Learned estimates of DFT results for real and hypothetical materials.

Crystal; Symmetry; Functional; Remark; Result
Al (001)–Si-terminated X1 oxyorthosilicate-type La₂SiO₅ (010) interface; -; ML-r2SCAN+rVV10; this method failed a lab check; work of adhesion (at most twice the metal's surface energy) 0.86 J/m²
LiCuPO4; P21/c; ML-DFT (r2SCAN); -; highest phonon frequency 1156 cm-1
Ag2CuPSe4; Pmn21; ML-DFT (r2SCAN); -; mean sound speed 1.87 km/s
SrMg₈Zn₂Pd₁₀Au₄; P4/nmm; ML-DFT (r2SCAN); -; sunlight absorbed by an opaque piece 29.3 %
Co5Be4Te; P4/nmm; ML-DFT (r2SCAN); -; magnetisation 0.011 T
CsKLiScI6; Fm-3m; ML-hybrid DFT (HSE06); -; predicted least direct gap with spin-orbit coupling 3.11 eV
Nb₃V₄W₂; P-3m1; ML-DFT (r2SCAN); -; absorption of a small sphere in water (400 to 700 nm) 11.4 μm²/μm³
Ag₃SbSe₂O₂; C2; ML-r2SCAN+rVV10 and r2SCAN; -; size of hydrostatic d 7.81 pC/N